Formula & Symmetry & System & Method & Remark & Result \\
\hline
Ga3Ag/a-HfO2 stack, interfacial oxygen 2 nm⁻² & - & - & ML-DFT-r2SCAN & a learned potential made the glass & unrelaxed work of separation 1.8 J/m² \\
Pb14H8Cu2N6O & C2/c, no. 15 & neutral nitrogen vacancy, N-rich regime & ML-r2SCAN+rVV10 & - & formation energy 0.6 eV \\
Fm-3m HoN(100) on R-3 CrCl3(0001) & - & - & ML-r2SCAN+rVV10 & this method failed a lab check & work of separation 0.6 J/m² \\
hafnium thorium zirconium germanide Hf3Th5Zr9Ge2 & C2/c, no. 15 & - & ML-DFT-r2SCAN & - & phonon-limited resistivity at 300 K 139 μΩ cm \\